These notes report only estimates from a machine-learned model of what the named methods would give, not calculations or measurements. Some random noise has been added.

Density functional theory with surrogate HSE06 puts the pairing energy (isolated neutral defects minus neutral pair, positive if bound) for the nearest-neighbour pair of Hf at a site normally held by Ge and substitutional S on the Ge site in Ge (Fd-3m) at 2.3 eV.
Using surrogate HSE06, we find that the binding energy (drop in energy from two distant neutral defects to one neutral pair) for substitutional Br on the Si site and interstitial Ni in adjacent positions in the Si (Fd-3m) lattice is 1.2 eV.
When a pair of adjacent defects in Ge (Fd-3m) comprising Mo at a site normally held by Ge and the Cu-on-Ge substitution is treated with surrogate HSE06, the pair binding energy (energy of the isolated neutral defects minus that of the neutral pair) is 0.6 eV.
Q: What is the surrogate HSE06 total binding energy (energy released on assembling the neutral cluster from isolated neutral defects) for a vacancy whose nearest neighbours include two Sb and two In in Si? A: 6.5 eV.
The binding energy of the added interstitial obtained with surrogate HSE06 for a vacancy with three P on neighbouring lattice sites in Ge (Fd-3m) after capturing an extra Na atom between lattice sites (remark: all defects neutral) is about 2.4 eV.
For a complex of the B_Ge substitutional defect and substitutional vanadium at nearest-neighbour separation in germanium, the pair stabilization energy (energy saved by combining two neutral defects into a neutral complex) expected from surrogate HSE06 is 1.3 eV.
